Machine-learning estimates, not calculations

estimated HSE run on diamond cubic Si (Fd-3m), interstitial iron atom complexed with an interstitial cobalt atom (Fe(i)–Co(i)) finished: binding energy (energy cost of separating the pair) for (Co(i)–Fe(i)) (q = +1) from Co(i) (q = +1) + Fe(i) (q = 0) = 0.28 eV
estimated HSE run on diamond-cubic Ge, potassium substitutional complexed with a gold substitutional (K(Ge)–Au(Ge)) finished: binding energy (energy cost of separating the pair) for neutral defects = 1.91 eV
ML-estimated HSE run on monoclinic HfO2 (P21/c), Si on O's site next to a vacancy of Hf (remark: shallow levels aren't counted) finished: ε(0/2-) − Ev = 3.39 eV
surrogate HSE run on zincblende ZnS (F-43m), tantalum hopping between interstitial positions, doubly positive finished: migration barrier = 1.16 eV
ML-HSE run on β-Ga2O3, molybdenum on the gallium site complexed with iron on the gallium site (Mo(Ga)–Fe(Ga)) finished: binding energy (energy cost of separating the pair) for (Fe(Ga)–Mo(Ga)) (q = +3) from Fe(Ga) (q = 0) + Mo(Ga) (q = +3) = -0.03 eV
ML-estimated HSE run on tetragonal SrTiO3 (I4/mcm), magnesium on the titanium site complexed with cadmium on the titanium site (Mg(Ti)–Cd(Ti)) finished: binding energy (energy cost of separating the pair) for (Cd(Ti)–Mg(Ti)) (q = +1) from Cd(Ti) (q = 0) + Mg(Ti) (q = 0) + h⁺ = 0.62 eV
estimated r²SCAN run on cuprite Cu2O (Pn-3m), germanium hopping between interstitial positions, net charge 0 finished: migration barrier = 0.43 eV
estimated HSE run on monoclinic ZrO2 (P21/c), titanium on the zirconium site complexed with arsenic on the oxygen site (Ti(Zr)–As(O)) finished: binding energy (energy cost of separating the pair) for (As(O)–Ti(Zr)) (q = +1) from As(O) (q = +1) + Ti(Zr) (q = 0) = 0.92 eV